Machine-learning estimates, not calculations

[estimated r2SCAN+rVV10] trigonal TiSe2(0001)/cubic PbSe(110) junction (remark: this method failed a lab check: work of separation): interface separation energy = 0.4 J/m²
[estimated r2SCAN+rVV10] Pm-3m SrMnO3(111) on P21 Te2O5(001): interface separation energy = 1.7 J/m²
[estimated r2SCAN+rVV10] tetragonal Ba2Nb5O9(001)/cubic FeCo(110) junction: interface separation energy = 2.2 J/m²
[estimated r2SCAN+rVV10] hexagonal Zr5Al3C(0001)/cubic InP(111)B junction (remark: this method failed a lab check: work of separation): interface separation energy = 2.9 J/m²
[estimated r2SCAN+rVV10] Nb(110) coating on W2B(101) (CuAl2 structure) (remark: this method has passed no lab check, and failed one on pairs that react): work of interfacial separation per unit area = 5.4 J/m²
[estimated r2SCAN+rVV10] cubic Co2MnSi(110)/trigonal CaCd2Sb2(0001) junction (remark: this method failed a lab check: work of separation): interface separation energy = 1.7 J/m²
[estimated r2SCAN+rVV10] tetragonal TaTe4(100)/NaTl-type LiGa(100) junction: interface separation energy = 1 J/m²
[estimated r2SCAN+rVV10] rock-salt TbAs(100)/hexagonal NbN(10-10) junction: interface separation energy = 1.4 J/m²
[estimated r2SCAN+rVV10] α-Ga(100)/hexagonal Hf3Al3C5(0001) junction: interface separation energy = 2.2 J/m²
[estimated r2SCAN+rVV10] cubic Ca(100)/cubic YbHg(100) junction: interface separation energy = 1.7 J/m²
[estimated r2SCAN+rVV10] orthorhombic Sr2Si(100)/orthorhombic Pb3O4(100) junction: interface separation energy = 1.7 J/m²
[estimated r2SCAN+rVV10] trigonal Ni2In3(01-11)/orthorhombic LaAsTe(101) junction (remark: this method failed a lab check: work of separation): interface separation energy = 1 J/m²